Estimates for ideal, clean interfaces

Q: What does ML-r2SCAN+rVV10 give for Cmce CoGe2(110) on Im-3m Cr(110)?
A: The work of separation is 3.8 J/m^2.

Q: What does ML-r2SCAN+rVV10 give for P63/m PrBr3(11-20) on P63mc BeO(11-20)?
A: The work of separation is 0.2 J/m^2.